Estimates, from a fitted model

Columns: ML-estimated energy gap [electron-volts]; ML-estimated heat of formation [eV/atom]; ML-estimated static dielectric constant
Cs₂TeI₁.₉₈Br₄Cl₀.₀₂ [Fm-3m, #225] = 1.77 -1.09 8.6
Zn₀.₁₇Cd₀.₈₃S = 2.58 -0.82 8.6
Ba0.12Ca0.3Sn0.18Pb0.4WO4 = 3.69 -2.29 25.4
CsPrTe₄ = 0.95 -1.11 13.1
H₂AuC₃ONCl₃ = 2.67 -0.23 4.59
MnGeN₀.₅P₁.₅ = 1.16 -0.25 15.4
La₁.₉₈Sm₀.₀₂Ti₂S₂O₅ = 1.96 -3.22 38.5
KTaSe₃ = 0.70 -1.08 28.2